Estimates from a network trained on simulations for possibly hypothetical materials

- amorphous La0.8Sc0.2O1.5 on monolayer MoS2: ML-r²SCAN with hybrid band edges (remark: a learned potential made the glass; this method failed a lab check) electron barrier height 3.73 eV
- Ga0.7Ti0.3O1.65/4H-SiC gate stack: ML-r²SCAN with hybrid band edges (remark: a learned potential made the glass; this method failed a lab check) electron barrier height -0.07 eV
- Be0.7Zr0.3O1.3/GaN gate stack: ML-r²SCAN with hybrid band edges (remark: a learned potential made the glass; this method failed a lab check) electron barrier height 2.09 eV
- Sn0.9P0.1O2.05/4H-SiC gate stack: ML-r²SCAN with hybrid band edges (remark: a learned potential made the glass; this method failed a lab check) electron barrier height -1.76 eV
- Si0.8Al0.2O1.9/GaSb gate stack: ML-r²SCAN with hybrid band edges (remark: a learned potential made the glass; this method failed a lab check) electron barrier height 3.82 eV
- amorphous Ti0.9Y0.1O1.95 on GaN: ML-r²SCAN with hybrid band edges (remark: a learned potential made the glass; this method failed a lab check) electron barrier height 0.66 eV
- Hf0.9Be0.1O1.9/SiGe3 gate stack: ML-r²SCAN with hybrid band edges (remark: a learned potential made the glass; this method failed a lab check) electron barrier height 2.43 eV
- amorphous HfO2 on monolayer WSe2: ML-r²SCAN with hybrid band edges (remark: a learned potential made the glass; this method failed a lab check) electron barrier height 1.53 eV
- Dy0.8Er0.2O1.5/ML MoSe2 gate stack: ML-r²SCAN with hybrid band edges (remark: a learned potential made the glass; this method failed a lab check; 4f levels left out) electron barrier height 2.90 eV
- B0.8Ba0.2O1.02N0.25/GaN gate stack: ML-r²SCAN with hybrid band edges (remark: a learned potential made the glass; this method failed a lab check) electron barrier height 3.17 eV
- Ca2Er2O5/ML MoS2 gate stack: ML-r²SCAN with hybrid band edges (remark: a learned potential made the glass; this method failed a lab check; 4f levels left out) electron barrier height 3.31 eV
- Hf0.6Sn0.4O2/GaN gate stack: ML-r²SCAN with hybrid band edges (remark: a learned potential made the glass; this method failed a lab check) electron barrier height 0.31 eV